# Neural-network predictions for known or invented materials (not calculations)

the PbTi0.25Hf0.75O3–CaZrO3 heterointerface, coherently strained to (001)-oriented KTaO3 was studied in an ML model of a dielectric-dependent hybrid with spin–orbit coupling (remark: this method failed a lab check), where its conduction band offset Ec(CaZrO3) − Ec(PbHf0.75Ti0.25O3) equals 1.88 eV. the BiInO3–LaIn0.5Al0.5O3 heterointerface, coherently strained to (001)-oriented KNbO3 was studied in an ML model of a dielectric-dependent hybrid with spin–orbit coupling (remark: this method failed a lab check), where its conduction band offset Ec(LaAl0.5In0.5O3) − Ec(BiInO3) equals 1.79 eV. Within an ML model of a dielectric-dependent hybrid with spin–orbit coupling, the YInO3–SrSnO3 heterointerface, coherently strained to (001)-oriented SrSnO3 (remark: this method failed a lab check) is found to have a conduction band offset Ec(SrSnO3) − Ec(YInO3) of -1.28 eV. Within an ML model of a dielectric-dependent hybrid with spin–orbit coupling, the β-In0.5Al0.5GaO3–β-Ga1.25Al0.75O3 heterointerface, coherently strained to (−201)-oriented β-Ga2O3 (remark: this method failed a lab check) is found to have a conduction band offset Ec(β-Al0.75Ga1.25O3) − Ec(β-Al0.5In0.5GaO3) of 0.48 eV. the SrTi0.25Hf0.75O3–BaZrO3 heterointerface, coherently strained to (001)-oriented SrSn0.25Ti0.75O3 was studied in an ML model of a dielectric-dependent hybrid with spin–orbit coupling (remark: this method failed a lab check), where its conduction band offset Ec(BaZrO3) − Ec(SrHf0.75Ti0.25O3) equals 0.22 eV. Within an ML model of a dielectric-dependent hybrid with spin–orbit coupling, the Ca0.5Pb0.5Zr0.75Hf0.25O3–Ca0.5Sr0.5ZrO3 heterointerface, coherently strained to (001)-oriented SrTiO3 (remark: this method failed a lab check) is found to have a conduction band offset Ec(Sr0.5Ca0.5ZrO3) − Ec(Ca0.5Pb0.5Zr0.75Hf0.25O3) of 0.12 eV. Within an ML model of a dielectric-dependent hybrid with spin–orbit coupling, SrHfO3/LaLuO3 on KTa0.75Sb0.25O3(001) (remark: this method failed a lab check) is found to have a conduction band offset Ec(LaLuO3) − Ec(SrHfO3) of 1.13 eV. the LaIn0.75Sc0.25O3–NaSbO3 heterointerface, coherently strained to (001)-oriented SrTiO3 was studied in an ML model of a dielectric-dependent hybrid with spin–orbit coupling (remark: this method failed a lab check), where its conduction band offset Ec(NaSbO3) − Ec(LaSc0.25In0.75O3) equals -3.27 eV. Within an ML model of a dielectric-dependent hybrid with spin–orbit coupling, the β-Ga2O3–β-Ga1.75Al0.25O3 heterointerface, coherently strained to (010)-oriented β-AlIn0.25Ga0.75O3 (remark: this method failed a lab check) is found to have a conduction band offset Ec(β-Al0.25Ga1.75O3) − Ec(β-Ga2O3) of 0.25 eV. the BaZrO3–Sr0.5Ba0.5TiO3 heterointerface, coherently strained to (001)-oriented PrScO3 was studied in an ML model of a dielectric-dependent hybrid with spin–orbit coupling (remark: this method failed a lab check), where its conduction band offset Ec(Ba0.5Sr0.5TiO3) − Ec(BaZrO3) equals -1.33 eV. Within an ML model of a dielectric-dependent hybrid with spin–orbit coupling, BaSnO3/Sr0.5Pb0.5TiO3 on Sr0.5Pb0.5TiO3(001) (remark: this method failed a lab check) is found to have a conduction band offset Ec(Sr0.5Pb0.5TiO3) − Ec(BaSnO3) of 0.54 eV. the PbTi0.5Sn0.5O3–BiLu0.75In0.25O3 heterointerface, coherently strained to (001)-oriented SrTiO3 was studied in an ML model of a dielectric-dependent hybrid with spin–orbit coupling (remark: this method failed a lab check), where its conduction band offset Ec(BiIn0.25Lu0.75O3) − Ec(PbSn0.5Ti0.5O3) equals 0.82 eV.